A fitted model's guesses for materials that may not exist.

We ran ML-r2SCAN shifted to the HSE06 gap on Pt2InAlSe2S2 [P1] and found that its estimated onset above band gap is 0.26 eV.

We ran ML-r2SCAN shifted to the HSE06 gap on monoclinic Rb2CdV2O6Cl2 [Cm] and found that its estimated onset above band gap is 0.06 eV.

When tetragonal K2GaAlO4 [I-4] is calculated with ML-r2SCAN shifted to the HSE06 gap, the estimated onset above band gap is 0.30 eV.

We ran ML-r2SCAN+rVV10 shifted to the HSE06 gap on triclinic Ba8Ge8S21O3 [P-1] and found that its estimated onset above band gap is 0.19 eV.

When SrV(AlO4)2 [C2/m] is calculated with ML-r2SCAN+U shifted to the HSE06 gap, the estimated onset above band gap is 0.15 eV.

We ran ML-r2SCAN shifted to the HSE06 gap on monoclinic SrZn(SO3)2 [P2_1/c] and found that its estimated onset above band gap is 0.07 eV.

When trigonal Tm2O2(SnN2) [P-3m1] is calculated with ML-r2SCAN shifted to the HSE06 gap (remark: 4f levels left out), the estimated onset above band gap is 0.12 eV.

When Sr2MnGe2O7Cl [P-1] is calculated with ML-r2SCAN+U shifted to the HSE06 gap, the estimated onset above band gap is 0.16 eV.